## YSi2 (No. 141)
ML-DFT (r2SCAN) results
cohesive energy: 5.0 eV/atom

## Cd6AuZn5 (P2/m)
ML-DFT (r2SCAN) results
cohesive energy: 1.7 eV/atom

## Sc8CP3Se4 (No. 166)
ML-DFT (r2SCAN) results
cohesive energy: 5.5 eV/atom

## In4Sc2La2Ba3 (No. 186)
ML-DFT (r2SCAN) results
cohesive energy: 3.3 eV/atom

## In3Fe3Pd18O4 (I-4m2)
ML-DFT (r2SCAN) results
cohesive energy: 4.3 eV/atom

## Cd3BiO6 (No. 148)
ML-DFT (r2SCAN) results
cohesive energy: 3.3 eV/atom

## Ti4V3AgBi2O19 (C2/c)
ML-DFT (r2SCAN) results
cohesive energy: 5.8 eV/atom

## PtSiSb2 (No. 144)
ML-r2SCAN+rVV10 results
cohesive energy: 4.5 eV/atom

## PtTaSi (No. 62)
ML-DFT (r2SCAN) results
cohesive energy: 6.8 eV/atom

## CuSc3 (No. 71)
ML-DFT (r2SCAN) results
cohesive energy: 4.1 eV/atom

## Hf2PdIr6 (P-3m1)
ML-DFT (r2SCAN) results
cohesive energy: 7.2 eV/atom

## W8Al3TaYC7 (No. 160)
ML-DFT (r2SCAN) results
cohesive energy: 7.2 eV/atom

## WTaHfC3 (No. 166)
ML-DFT (r2SCAN) results
cohesive energy: 8.0 eV/atom

## CrTi4Te4 (Pbam)
ML-r2SCAN+rVV10 results
cohesive energy: 4.4 eV/atom

## Th5Au2Tc (No. 2)
ML-DFT (r2SCAN) results
cohesive energy: 5.8 eV/atom

## ordered ZnS0.75Se0.25 (No. 6)
ML-r2SCAN+rVV10 results
cohesive energy: 3.2 eV/atom

## TiCdNa2O4 (No. 121)
ML-DFT (r2SCAN) results
cohesive energy: 4.7 eV/atom

## Zr3Ga5 (R-3m)
ML-DFT (r2SCAN) results
cohesive energy: 4.5 eV/atom

## VPd2Pt (P21/m)
ML-DFT (r2SCAN) results
cohesive energy: 5.0 eV/atom

## Ca2Bi3 (Immm)
ML-r2SCAN+rVV10 results
cohesive energy: 3.1 eV/atom

## MoBiSnCa2Ba2O3 (No. 107)
ML-r2SCAN+rVV10 results
cohesive energy: 4.9 eV/atom

## Zn5Ho (No. 194)
ML-DFT (r2SCAN) results
cohesive energy: 2.3 eV/atom

## InSiTe6Pd2Au2 (No. 143)
ML-r2SCAN+rVV10 results
cohesive energy: 3.5 eV/atom

## Sn2Cu2CaSrAs4 (No. 156)
ML-r2SCAN+rVV10 results
cohesive energy: 3.8 eV/atom